Surrogate-model predictions

## monoclinic HfO2, Si interstitial in charge state 0
ML-predicted r2SCAN results
migration barrier: 2.23 eV

## GaN [P63mc], Fe migration by the interstitial mechanism, wurtzite, charge 0
surrogate HSE06 results
hopping barrier for long-range diffusion: 0.9 eV

## Ga2O3 [C2/m], Ta substituting Ga and migrating via a Ga vacancy in the -1 charge state, β-phase
estimated r2SCAN results
energy barrier for diffusion (excluding formation): 2.74 eV

## CdTe, Cd-site Ti with an adjacent Cd vacancy with charge 0, zinc-blende
surrogate r2SCAN results
migration barrier: 1.36 eV

## silicon, Co on Si moving with a neighbouring V_Si in the +1 charge state
ML-estimated HSE06 results
rate-limiting migration barrier: 1.43 eV

## Ag, He_i, fcc
estimated r2SCAN results
migration barrier: 0.12 eV

## 4H-SiC [P6₃mc], vanadium interstitial migration, q=+2
ML-estimated HSE06 results
migration barrier: 3.19 eV

## SnO, 0 state of S_O with a neighbouring V_O, tetragonal
ML-r2SCAN results
long-range migration barrier: 1.95 eV